LiAlZn₄Si₇S₈ in No. 9 / ML-r2SCAN / average lattice thermal conductivity κ_L at 300 K without isotope scattering (Boltzmann transport equation, r2SCAN): 6 W/m·K
Zn₄Te₃S in No. 25, absolute temperature 300 K / ML-r²SCAN+rVV10 / lattice thermal conductivity without isotope scattering: 11 W/m·K
Li2CaMg31O34 in P21/c, at 300 K / ML-r2SCAN / lattice thermal conductivity without isotope scattering: 19 W/m·K
In₂TiO₅ in No. 36 / ML-r2SCAN / average lattice thermal conductivity κ_L at 300 K without isotope scattering (Boltzmann transport equation, r2SCAN): 5 W/m·K
Y₃ScS₆ in No. 11, absolute temperature 300 K / ML-r2SCAN / lattice thermal conductivity without isotope scattering: 3.2 W/m·K
SrAs2S4 in C2/c, at 300 K / ML-r2SCAN / lattice thermal conductivity without isotope scattering: 1.2 W/m·K
MgBi₂ in No. 130, absolute temperature 300 K / ML-r²SCAN+rVV10 / lattice thermal conductivity without isotope scattering: 1.4 W/m·K
BaSrCaIn₂As₄ in No. 2, absolute temperature 300 K / ML-r²SCAN+rVV10 / lattice thermal conductivity without isotope scattering: 1.4 W/m·K
MgZnFeF₆ in No. 163, absolute temperature 300 K / ML-r²SCAN+U / lattice thermal conductivity without isotope scattering: 6 W/m·K
TmAuSn in F-43m, at 300 K / ML-r2SCAN / lattice thermal conductivity without isotope scattering: 8 W/m·K
MgRh₂PdO₆ in No. 146, absolute temperature 300 K / ML-r2SCAN / lattice thermal conductivity without isotope scattering: 27 W/m·K
SrHfSnS₅ in No. 14, absolute temperature 300 K / ML-r²SCAN+rVV10 / lattice thermal conductivity without isotope scattering: 1.5 W/m·K
Cu₂MnTi₂O₈ in No. 31, absolute temperature 300 K / ML-r2SCAN / lattice thermal conductivity without isotope scattering: 7 W/m·K
La₁₂Gd₃YO₂₄ in No. 156, absolute temperature 300 K / ML-r2SCAN / lattice thermal conductivity without isotope scattering: 5 W/m·K
CoLaF6 in P-31c, at 300 K / ML-r²SCAN+U / lattice thermal conductivity without isotope scattering: 1.8 W/m·K
LaGa₈AuO₁₃ in No. 1, temperature: 300 / ML-r2SCAN / average lattice thermal conductivity κ_L at 300 K without isotope scattering (Boltzmann transport equation, r2SCAN): 1.9 W/m·K
Ca₄TiSn₃O₁₂ in No. 148, absolute temperature 300 K / ML-r2SCAN / lattice thermal conductivity without isotope scattering: 6 W/m·K
CsScS₂ in No. 166, absolute temperature 300 K / ML-r²SCAN+rVV10 / lattice thermal conductivity without isotope scattering: 4 W/m·K
ScAl₃As₄ in No. 31, temperature: 300 / ML-r2SCAN / average lattice thermal conductivity κ_L at 300 K without isotope scattering (Boltzmann transport equation, r2SCAN): 17 W/m·K
Ba₃Mn₂Ge₄O₁₄ in No. 5, absolute temperature 300 K / ML-r2SCAN / lattice thermal conductivity without isotope scattering: 2.3 W/m·K
Cu₃Al₇O₁₃Cl in No. 219, absolute temperature 300 K / ML-r2SCAN / lattice thermal conductivity without isotope scattering: 2.6 W/m·K
La₂MgZnS₅ in No. 36, absolute temperature 300 K / ML-r2SCAN / lattice thermal conductivity without isotope scattering: 2.3 W/m·K
Ti(SeO₄)₂ in No. 12, absolute temperature 300 K / ML-r²SCAN+rVV10 / lattice thermal conductivity without isotope scattering: 2.4 W/m·K
BaSrTeSe in P4/mmm, at 300 K / ML-r²SCAN+rVV10 / lattice thermal conductivity without isotope scattering: 6 W/m·K
Sr9Ag2Zn4O14 in C2/m, at 300 K / ML-r2SCAN / lattice thermal conductivity without isotope scattering: 2.5 W/m·K
MgNd₃Sn₃AsO₁₄ in No. 32 / ML-r2SCAN / average lattice thermal conductivity κ_L at 300 K without isotope scattering (Boltzmann transport equation, r2SCAN): 4 W/m·K
PON in No. 24, absolute temperature 300 K / ML-r2SCAN / lattice thermal conductivity without isotope scattering: 56 W/m·K
K12HfCo4O16 in C2/m, at 300 K / ML-r²SCAN+U / lattice thermal conductivity without isotope scattering: 1.0 W/m·K
SrPb₂O₃ in No. 186, absolute temperature 300 K / ML-r²SCAN+rVV10 / lattice thermal conductivity without isotope scattering: 4 W/m·K
BaCuGe₂O₆ in No. 142, absolute temperature 300 K / ML-r2SCAN / lattice thermal conductivity without isotope scattering: 1.8 W/m·K
Sr₂Ce₃O₈ in No. 12 / ML-r2SCAN / average lattice thermal conductivity κ_L at 300 K without isotope scattering (Boltzmann transport equation, r2SCAN): 6 W/m·K
Ba₅SrTe₆ in No. 156, absolute temperature 300 K / ML-r²SCAN+rVV10 / lattice thermal conductivity without isotope scattering: 4 W/m·K